{"formula": "NiMg2", "sg": "P-1", "xc": "ML-DFT-r2SCAN", "volume [Å^3/atom]": 16.2}